Approximate values: calculated results with some random noise added.

Within the approximate HSE06 approximation, the ε(0/-2) − Ev for the N_i–Ta_Hf pair in monoclinic hafnium dioxide (remark: Ta_Hf–N_i(-2) can rearrange into a lower defect; Ta_Hf–N_i can rearrange into a lower defect) takes the value about 3.76 eV.
[approximate HSE06] The binding energy (Fermi level in the middle of the gap, > 0 is attractive) for the V_O–Ti_In pair in bixbyite indium sesquioxide is -0.4 eV.
The short answer is that the approximate HSE06 binding energy (neutral pair from neutral constituents, > 0 is attractive) for N on O's site next to a vacancy of O in ZrSiO4 (I41/amd) is 1.32 eV.
In this work, the binding energy ((C_O–Hf_Al)^{+4} from C_O^{+3} + Hf_Al^{+1}, > 0 is attractive) for C on O's site next to Hf on Al's site in alpha-Al2O3 (R-3c) (remark: C_O–Hf_Al(+4) may not be converged; the host may rearrange around C_O–Hf_Al(+4)) at the approximate r²SCAN level is about -1.1 eV.
Turning to migration of the P_Si–V_Si pair in 4H-carborundum (2- charge state, unpaired electrons: 1), the approximate r²SCAN highest transition state energy for dopant hopping amounts to about 3.33 eV.
Next is the H_i–V_S pair in 2H-molybdenum(IV) sulfide, where approximate HSE06 puts the ε(0/-1) − Ev at 0.71 eV.
Note that the approximate r²SCAN lowest obtained energy ΔE_min at 4.16 Å defect spacing and charge -1, measured from the closest-pair configuration for the Si_Hf–N_O pair in ferroelectric orthorhombic hafnium dioxide is 0.14 eV.
In this work, the valence band offset Ev(Ba2ZnSb2) − Ev(InPO4) for InPO4(010) with a Ba2ZnSb2(110) overlayer at the approximate r2SCAN+rVV10 with HSE06 band edges level is about 3.80 eV.
Entry for migration of the Si_Y–V_Y pair in bixbyite yttrium(III) oxide (2- charge state): approximate r²SCAN migration energy (Em) for three-dimensional transport = 2.8 eV.
